Approximate values from a learned model for known or invented materials (not first-principles results).

When a hexagonal Cu2In3Tl2(10-11) slab (P63/mmc) is calculated with ML-r2SCAN meta-GGA, the surface energy σ is 0.49 J/m².
When the junction between GaN and In0.125Al0.375Ga0.5N grown on In0.3125Al0.6875N(0001) is calculated with ML-HSE06 with spin–orbit coupling (remark: this method failed a lab check), the valence band offset of GaN with respect to In0.125Al0.375Ga0.5N is 0.18 eV.
When P3221 SiO2(10-11)/I-42d CuInSe2(110), coincidence cell 2 is calculated with ML-r2SCAN+rVV10 with HSE06 band edges, the valence band offset of SiO2 with respect to CuInSe2 is -3.61 eV.
When the (01-12) surface of Nb4BiMoS8 (R3m) is calculated with ML-r2SCAN meta-GGA, the energy of hydrogen adsorption with the regularized-restored SCAN (r²SCAN) functional is -0.45 eV.
We ran ML-DD-r2SCANH with spin-orbit coupling on Al12C3N8 (R3m) and found that its estimated VBM–CBM gap is 2.24 eV.
We ran ML-r2SCAN+rVV10 with HSE06 band edges on monolayer HfSe2 on Al(111) (remark: this method failed a lab check) and found that its n-type Schottky barrier is 0.21 eV.
When a monoclinic Cl5Ge2N(010) slab (P21/c) (from the bulk band edges) is calculated with ML-HSE06 hybrid DFT, the ionization potential (IP) is 8.61 eV.
When an orthorhombic Ca2HfO8Ru(010) slab (P21212) is calculated with ML-r2SCAN meta-GGA, the surface energy σ is 0.75 J/m².
When the a-TaScO4/GaN interface is calculated with ML-r2SCAN with hybrid band edges (remark: a learned potential made the glass; this method failed a lab check), the electron injection barrier is 1.60 eV.
When cubic C3Sc3Y (P213) is calculated with ML-r2SCAN meta-GGA, the ε(0) is 57.3.
We ran ML-r2SCAN meta-GGA on Co with Tc in solid solution (600 K) and found that its Gibbs energy of GB segregation is -0.24 eV.
We ran ML-r2SCAN meta-GGA on hexagonal HfN4Ti3 (P63/mmc) and found that its ρ(300 K) is 41.0 μΩ-cm.
We ran ML-r2SCAN with hybrid band edges on the a-Be0.5Nb0.5O1.5N0.17/GaAs interface (remark: a learned potential made the glass; this method failed a lab check) and found that its electron injection barrier is 0.72 eV.
We ran an ML model of a learned potential on a-Si8As22Sb25Te45 (at.%) and found that its mass density (ρ) is 5.46 g/cc.
We ran ML-r2SCAN meta-GGA on an orthorhombic Bi2MgPd(021) slab (Cmce) and found that its vacuum work function is 4.09 eV.
We ran ML-r2SCAN+U on rhombohedral CoMgMn3O8 (R-3m) and found that its hole effective mass mp* is 3.14 m_0.